compound  space group  system  theory  result
monoclinic Rh$_9$Te$_{16}$ (rhodium telluride)  P2/m  (001) facet  ML-RPBE  adsorption energy of CO by RPBE -0.68 eV
monoclinic La$_2$HfGe$_2$ (lanthanum hafnium germanide)  C2/c  (010) facet  ML-RPBE  adsorption energy of N by RPBE -2.22 eV
tetragonal Tl$_2$SrSnTe$_4$ (thallium strontium tin telluride)  I$\bar{4}$2m  (110) facet  an ML model of the study of adsorption in HSE06 (starting from r2SCAN+rVV10's structures)  adsorption energy of CO by HSE06 -0.17 eV
orthorhombic ErPt$_2$Si (erbium platinum silicide)  Pnma  (101) facet  ML-r2SCAN meta-GGA  adsorption energy of OOH by r2SCAN 1.70 eV
tetragonal V-Cr-Ru compound V$_4$CrRu$_5$(001) surface  P4/mmm  -  ML-r2SCAN meta-GGA  adsorption energy of OOH by r2SCAN 2.06 eV
Sc2Zn3Si  Pmc21  (011) surface  ML-RPBE  adsorption energy of N by RPBE -1.48 eV
Ca13Ni4MnO18  P4/nmm  (001) surface  ML-RPBE  adsorption energy of H by RPBE -0.10 eV
orthorhombic Ca-La-Rh compound Ca$_2$LaRh(101) surface  Pnma  -  an ML model of the study of adsorption in HSE06+D4 (starting from r2SCAN's structures)  adsorption energy of H by HSE06+D4 -0.94 eV
cubic TaRuAs (tantalum ruthenium arsenide)  F$\bar{4}$3m  (100) facet  ML-r2SCAN meta-GGA  adsorption energy of S by r2SCAN -2.69 eV
orthorhombic Ba$_3$Fe$_4$O$_{36}$Ra$_9$Ta$_8$(211) surface  Pnnm  -  an ML model of the study of adsorption in HSE06 (starting from r2SCAN's structures)  adsorption energy of CO by HSE06 -0.86 eV
tetragonal Sc$_2$RuIrSi$_2$ (scandium ruthenium iridium silicide)  P$\bar{4}$m2  (001) facet  ML-RPBE  adsorption energy of CO by RPBE -1.15 eV
FeRu3  Pm-3m  (310) surface  ML-RPBE  adsorption energy of CO by RPBE -1.78 eV
orthorhombic Tc$_4$GaAl$_4$Ge (technetium gallium aluminum germanide)  Amm2  (001) facet  an ML model of the study of adsorption in HSE06+D4 (starting from r2SCAN+rVV10's structures)  adsorption energy of O by HSE06+D4 -0.50 eV
Mn2GaCu3  C2/c  (100) surface  ML-RPBE  adsorption energy of N by RPBE 0.03 eV
Ta2V3O12  Pbcn  (100) surface  an ML model of the study of adsorption in HSE06+D4 (starting from r2SCAN's structures)  adsorption energy of H by HSE06+D4 -0.91 eV
ZrTiSi2  R-3m  (10-11) surface  an ML model of the study of adsorption in HSE06 (starting from r2SCAN's structures)  adsorption energy of OH by HSE06 -1.53 eV